trigonal La<sub>2</sub>O<sub>3</sub>(0001) on top of orthorhombic InGaN<sub>2</sub>(100) [wurtzite (11-20)], fit 2 / ML-r²SCAN+rVV10 (remark: this method failed a lab check) / interfacial work of separation 1.8 J m⁻²
hexagonal BN(0001) on top of orthorhombic SrBi<sub>2</sub>Ta<sub>2</sub>O<sub>9</sub>(100) / ML-r²SCAN+rVV10 (remark: this method failed a lab check) / interfacial work of separation 0.3 J m⁻²
cubic AgCl(100) on top of cubic C(110), fit 4 / ML-r²SCAN+rVV10 (remark: this method failed a lab check) / interfacial work of separation 0.8 J m⁻²
cubic Ag(110) on top of cubic NbC(100) / ML-r²SCAN+rVV10 (remark: this method failed a lab check) / interfacial work of separation 1.6 J m⁻²
cubic ScAl<sub>3</sub>(110) on top of hexagonal Al<sub>5</sub>C<sub>3</sub>N(0001) / ML-r²SCAN+rVV10 (remark: this method failed a lab check) / interfacial work of separation 1.2 J m⁻²
cubic Li<sub>2</sub>Se(110) on top of hexagonal MoS<sub>2</sub>(0001) / ML-r²SCAN+rVV10 (remark: this method failed a lab check) / interfacial work of separation 0.3 J m⁻²
P-421m BaTe3(100) on Fm-3m ThP(100), fit 2 / ML-r²SCAN+rVV10 (remark: this method failed a lab check) / interfacial work of separation 1.1 J m⁻²
hexagonal La(0001) on top of triclinic HfZrO<sub>4</sub>(110) [baddeleyite (110)] / ML-r²SCAN+rVV10 (remark: this method failed a lab check) / interfacial work of separation 1.7 J m⁻²
orthorhombic LaRh(010) on top of rhombohedral LaAlO<sub>3</sub>(01-12) / ML-r²SCAN+rVV10 (remark: this method failed a lab check) / interfacial work of separation 1.5 J m⁻²
cubic NbN(100) on top of tetragonal AgGaTe<sub>2</sub>(101) / ML-r²SCAN+rVV10 (remark: this method failed a lab check) / interfacial work of separation 0.9 J m⁻²
cubic NaCl(100) on top of tetragonal TiAl(110), fit 2 / ML-r²SCAN+rVV10 (remark: this method failed a lab check) / interfacial work of separation 0.5 J m⁻²
monoclinic Zn<sub>2</sub>V<sub>2</sub>O<sub>7</sub>(021) on top of cubic PbSe(100) / ML-r²SCAN+rVV10 (remark: this method failed a lab check) / interfacial work of separation 0.4 J m⁻²